Estimated by a model fitted to DFT

Crystal & Functional & Remark & Interfacial work of separation [J/m2] \\
\hline
P63/mmc Cd(0001) on I-42d AgAlS2(101) & ML-predicted r²SCAN+rVV10 & this method failed a lab check: work of separation & 0.72 \\
Pm-3m HoMg(110) on P63/mmc Nb2GaC(0001) & ML-predicted r²SCAN+rVV10 & - & 3.2 \\
cubic YZn(100) on a rhombohedral PdCoO$_{2}$(01$\bar{1}$2) substrate & ML-predicted r²SCAN+rVV10 & - & 3.7 \\
P4/mmm CoPt(001) on Fd-3m LiZn(111) & ML-predicted r²SCAN+rVV10 & - & 3.28 \\
bcc Cs(100) on an orthorhombic Bi$_{2}$SiO$_{5}$(100) substrate & ML-predicted r²SCAN+rVV10 & this method failed a lab check: work of separation & 0.66 \\
orthorhombic VB(010) on a trigonal BaZnO$_{2}$(01$\bar{1}$2) substrate & ML-predicted r²SCAN+rVV10 & this method failed a lab check: work of separation & 2.39 \\
interface between Pt(111) and YSi(010) & ML-predicted r²SCAN+rVV10 & this method has passed no lab check, and failed one on pairs that react & 3.87 \\
P6422 TaSi2(10-11) on Pbcn V2C(010) & ML-predicted r²SCAN+rVV10 & - & 4.2 \\
Pb(001) on Si-ended V3Si(111) (A15 structure) & ML-predicted r²SCAN+rVV10 & this method has passed no lab check, and failed one on pairs that react & 1.78 \\
tetragonal ZnF$_{2}$(101) on an antifluorite Li$_{2}$O(111) substrate & ML-predicted r²SCAN+rVV10 & - & 0.62 \\
Pm-3m LaPd3(111) on P-31m Ta2N(0001) & ML-predicted r²SCAN+rVV10 & - & 3.86 \\
cubic LuPd(110) on a MAX-phase Ti$_{2}$AlN(10$\bar{1}$0) substrate & ML-predicted r²SCAN+rVV10 & - & 1.89 \\
fluorite-type NiSi$_{2}$(111) on an orthorhombic Cr$_{3}$C$_{2}$(001) substrate & ML-predicted r²SCAN+rVV10 & - & 3.47 \\
interface between Co(0001) and MgF$_{2}$(101) & ML-predicted r²SCAN+rVV10 & this method failed a lab check: a work of adhesion's change between two substrates & 0.56 \\
B2 TiTc(100) on a cubic LaPb$_{3}$(100) substrate & ML-predicted r²SCAN+rVV10 & - & 2.68 \\
bcc Nb(110) on a cubic ZrRh$_{3}$(100) substrate & ML-predicted r²SCAN+rVV10 & - & 5.73 \\